Output of a DFT surrogate for possibly hypothetical materials (not first-principles results)

When a Na2CsBS3(010) slab [Pmmn] (from the bulk band edges) is calculated with ML-r2SCAN+rVV10, the ionization energy is 4.4 eV.
When a NiGeO3(01-12) slab [R-3] (from the bulk band edges) is calculated with ML-r2SCAN+U, the ionization energy is 7.0 eV.
We ran ML-hybrid DFT (HSE06) on an AgYCaTe3(011) slab [P21/m] (from the bulk band edges) and found that its ionization energy is 5.4 eV.
When the (001) surface of KTlO [C2/m] (from the bulk band edges) is calculated with ML-DFT (r2SCAN), the ionization energy is 3.3 eV.
We ran ML-DFT (r2SCAN) on a Ta4Ca5O15(111) slab [P212121] (from the bulk band edges) and found that its ionization energy is 6.2 eV.
When a RaSbAsO6(0001) slab [P-31m] (from the bulk band edges) is calculated with ML-hybrid DFT (HSE06), the ionization energy is 5.1 eV.
We ran ML-hybrid DFT (HSE06) on a Gd2H2I3Cl(0001) slab [P3m1] (from the bulk band edges) and found that its ionization energy is 6.7 eV.
We ran ML-hybrid DFT (HSE06) on a (010) slab of sodium cyanamide (Na2CN2) [C2/m] (from the bulk band edges) and found that its ionization energy is 5.1 eV.
When a ClTaS3(101) slab [Pnma] (from the bulk band edges) is calculated with ML-DFT (r2SCAN), the ionization energy is 5.9 eV.
We ran ML-DFT (r2SCAN) on the (112) surface of CuAlAs4 [P41] (from the bulk band edges) and found that its ionization energy is 5.2 eV.
We ran ML-hybrid DFT (HSE06) on a FeRbS2(101) slab [I-42d] (from the bulk band edges) and found that its ionization energy is 5.7 eV.
When the (110) surface of RbLaNbInO6 [C2/c] (from the bulk band edges) is calculated with ML-DFT (r2SCAN), the ionization energy is 5.1 eV.
When the (101) surface of Mg2ScSbO6 [P1] (from the bulk band edges) is calculated with ML-hybrid DFT (HSE06), the ionization energy is 7.3 eV.
We ran ML-hybrid DFT (HSE06) on a Sn2Mg5Ba3O10(40-1) slab [C2/m] (from the bulk band edges) and found that its ionization energy is 3.7 eV.
We ran ML-hybrid DFT (HSE06) on a C22H16Ag4N14O12(1-11) slab [P-1] (from the bulk band edges) and found that its ionization energy is 6.7 eV.
When a β-sodium bisulphate(110) slab (from the bulk band edges) is calculated with ML-hybrid DFT (HSE06), the ionization energy is 8.8 eV.